# Neural-network predictions for materials that may not exist (not calculations)

We ran an ML model of the study of adsorption in HSE06+D4 (starting from r2SCAN's structures) on the (11-21) surface of Zn2Sn3O8 [P63mc] and found that its OH adsorption energy (HSE06+D4) is 1.4 eV. We ran ML-HSE06 on PbSbTeOI [P321] and found that its predicted VBM–CBM gap is 1.3 eV. We ran ML-r2SCAN+rVV10 on SiO2-MgO-Al2O3-HfO2 glass (29.4 mol% MgO, 20.3 mol% HfO2 and 13 mol% Al2O3, balance SiO2) (remark: a learned potential made the glass) and found that its elastic modulus (E) is 111 GPa. We ran ML-RPBE on the (110) facet of Heusler Ni2TaGa and found that its N adsorption energy (RPBE) is -1.9 eV.